Estimates for ideal, clean interfaces

We ran surrogate r2SCAN+rVV10 on P63/mmc Os(10-10) on I4/mmm TiH2(112) and found that its work of separation is 3.74 J/m².
When Fm-3m PtIn2(111) on Pbam Ru5Si3(110) is calculated with surrogate r2SCAN+rVV10, the work of separation is 2.63 J/m².
We ran surrogate r2SCAN+rVV10 on Cmcm CaTi2O4(010) on P-3m1 BaMg2As2(0001) (remark: this method failed a lab check: work of separation) and found that its work of separation is 1.21 J/m².
When R-3m Sb(0001) on P42/mnm MnO2(100) is calculated with surrogate r2SCAN+rVV10 (remark: this method failed a lab check: work of separation), the work of separation is 0.9 J/m².